Within ML-DFT-r2SCAN, K$_{7}$O$_{2}$I$_{3}$ (space group I4mm) is found to have a formation enthalpy of -1.5 eV/atom.

Within ML-r²SCAN+rVV10, Cd3ClF5 (space group R-3m) is found to have a formation enthalpy of -2.3 eV/atom.

Within ML-r²SCAN+rVV10, Eu$_{2}$BiN$_{2}$ (space group I4/mmm) is found to have a formation enthalpy of -0.9 eV/atom.

Within ML-DFT-r2SCAN, MgZn$_{5}$Mo$_{2}$Pd$_{10}$ (space group Pm) is found to have a formation enthalpy of -0.4 eV/atom.